Estimates for ideal, clean interfaces

estimated r2SCAN+rVV10 run on tetragonal SrGa₄(103)/monoclinic TaAs₂(10-1) finished: work of interfacial separation = 1.34 J/m2
estimated r2SCAN+rVV10 run on anti-ThCr2Si2-type Gd₂BiO₂(001)/cubic AuZn(100) finished: work of interfacial separation = 2.4 J/m2
estimated r2SCAN+rVV10 run on bcc Ta(110)/hexagonal Ru₇B₃(10-10) finished: work of interfacial separation = 5.61 J/m2
estimated r2SCAN+rVV10 run on orthorhombic Pt₂Ge₃(100)/cubic Ge(111) (remark: this method failed a lab check: work of separation) finished: work of interfacial separation = 2.11 J/m2
estimated r2SCAN+rVV10 run on tetragonal CuAu(110)/orthorhombic Ru₅Si₃(010) finished: work of interfacial separation = 3.15 J/m2
estimated r2SCAN+rVV10 run on P-6m2 WC(10-10) on Pnma ZrGe(110) finished: work of interfacial separation = 2.89 J/m2
estimated r2SCAN+rVV10 run on TiAl-terminated Ti₃AlN(111) (antiperovskite type) covered by CuPd(110) (remark: this method has passed no lab check, and failed one on pairs that react) finished: work of separation (WoS) = 4.42 J/m2
estimated r2SCAN+rVV10 run on cubic InAs(111)A/antifluorite Li₂O(111) finished: work of interfacial separation = 0.34 J/m2
estimated r2SCAN+rVV10 run on L12 Ni₃Si(100)/orthorhombic Mg₂SiO₄(010) (remark: this method failed a lab check: work of separation) finished: work of interfacial separation = 1.51 J/m2
estimated r2SCAN+rVV10 run on hexagonal MnAs(10-10)/tetragonal NbAs(103) finished: work of interfacial separation = 1.32 J/m2
estimated r2SCAN+rVV10 run on ilmenite-type CaSnO₃(01-12)/cubic TlBr(110) finished: work of interfacial separation = 0.77 J/m2
estimated r2SCAN+rVV10 run on orthorhombic YSi(111)/hexagonal Pt₂Ge(10-10) finished: work of interfacial separation = 3.18 J/m2
estimated r2SCAN+rVV10 run on tetragonal Fe₂B(101)/hexagonal FeSn(20-21) finished: work of interfacial separation = 3.01 J/m2
estimated r2SCAN+rVV10 run on CrB-type TaB(111)/CsCl-type YbIn(100) finished: work of interfacial separation = 2.79 J/m2
estimated r2SCAN+rVV10 run on P41212 Ti5Si4(001) on P43212 Y2Ge2O7(001) (remark: this method failed a lab check: work of separation) finished: work of interfacial separation = 1.9 J/m2
estimated r2SCAN+rVV10 run on orthorhombic CaTiO₃(010)/rhombohedral TlSbTe₂(01-12) finished: work of interfacial separation = 0.36 J/m2